PaYSr2As4 (space group P2/m); ML-r²SCAN+rVV10; effective mass (holes) 0.53 m_e
Hf28N58H14 glass (at.%, mass density 2.869 g cm⁻³); ML-DFT (r2SCAN) (remark: a learned potential made the glass); static k value 18.1
lanthanum niobate (space group Cmcm), Vac_{La}^{0}, La-rich; ML-DFT (r2SCAN); E_form 13.66 eV
1L-MoSSe (S side down)/Ti3C2Cl2 interface; ML-r²SCAN+rVV10; work of adhesion W_adh for rigid separation 0.29 J/m²